{"formula": "monoclinic TiNb2WSe2", "sg": "No. 12", "case": "(10-1) slab", "xc": "ML-DFT (r2SCAN)", "E_surf [J m⁻²]": 0.72}
{"formula": "rhombohedral Fe26Pt3", "sg": "No. 160", "case": "(11-20) slab", "xc": "ML-DFT (r2SCAN)", "E_surf [J m⁻²]": 2.39}
{"formula": "orthorhombic caesium thiocyanate", "sg": "No. 62", "case": "(001) slab", "xc": "ML-r2SCAN+rVV10", "E_surf [J m⁻²]": 0.19}
{"formula": "monoclinic Ba2NiIn", "sg": "No. 8", "case": "(20-3) slab", "xc": "ML-DFT (r2SCAN)", "E_surf [J m⁻²]": 0.32}
{"formula": "hexagonal BaZr6Sc3H6Pd12", "sg": "No. 174", "case": "(11-20) slab", "xc": "ML-r2SCAN+rVV10", "E_surf [J m⁻²]": 1.56}
{"formula": "monoclinic Mg3Cd4Te6I2", "sg": "No. 8", "case": "(010) slab", "xc": "ML-DFT (r2SCAN)", "E_surf [J m⁻²]": 0.25}
{"formula": "orthorhombic Ba2Rh2In", "sg": "No. 71", "case": "(013) slab", "xc": "ML-DFT (r2SCAN)", "E_surf [J m⁻²]": 0.61}
{"formula": "Sc2Ti5Zn3", "sg": "R-3m", "case": "(0001) surface", "xc": "ML-DFT (r2SCAN)", "E_surf [J m⁻²]": 1.68}
{"formula": "cubic BaRu2", "sg": "No. 227", "case": "(331) slab", "xc": "ML-DFT (r2SCAN)", "E_surf [J m⁻²]": 0.61}
{"formula": "NaBSn4Ge", "sg": "Fdd2", "case": "(111) surface", "xc": "ML-DFT (r2SCAN)", "E_surf [J m⁻²]": 0.55}
{"formula": "tetragonal tetrapotassium decachloro-μ-oxodiruthenate", "sg": "No. 139", "case": "(110) slab", "xc": "ML-DFT (r2SCAN)", "E_surf [J m⁻²]": 0.15}
{"formula": "orthorhombic SrNd2O4", "sg": "No. 62", "case": "(100) slab", "xc": "ML-DFT (r2SCAN)", "E_surf [J m⁻²]": 0.94}
{"formula": "tetragonal Mg4TaRh5", "sg": "No. 123", "case": "(110) slab", "xc": "ML-DFT (r2SCAN)", "E_surf [J m⁻²]": 1.80}
{"formula": "Ta4In", "sg": "R-3m", "case": "(10-14) surface", "xc": "ML-DFT (LDA)", "E_surf [J m⁻²]": 2.40}
{"formula": "Sr2Sn3Hg2Sb4", "sg": "C2/m", "case": "(20-1) surface", "xc": "ML-DFT (r2SCAN)", "E_surf [J m⁻²]": 0.33}
{"formula": "BaNa2Sb2", "sg": "I4/mmm", "case": "(105) surface", "xc": "ML-DFT (r2SCAN)", "E_surf [J m⁻²]": 0.43}